Surrogate-model predictions

| compound | system | functional | result |
|---|---|---|---|
| MgO | nearest-neighbor Co_i–Fe_Mg pair | ML-estimated HSE | binding energy (positive if they attract) (Fe_Mg(0) + Co_i(+1) → Fe_Mg–Co_i(+1)) 0.5 eV |
| rhombohedral LaAlO3 | nearest-neighbor Ga_La–F_O pair | ML-estimated HSE | binding energy (positive if they attract) (F_O(+1) + Ga_La(+1) → F_O–Ga_La(+2)) 0.17 eV |